Machine-learning estimates for possibly hypothetical materials (not simulated directly)

divanadium carbide (111) with a scandium trialuminide (111) overlayer by ML-r2SCAN+rVV10 (remark: this method failed a lab check) -> interfacial work of separation 3.05 J/m^2
Sb in R-3m, Cu as a dilute alloying solute by ML-r2SCAN+rVV10 -> enthalpy of dissolution of the solute from its elemental form 1.14 eV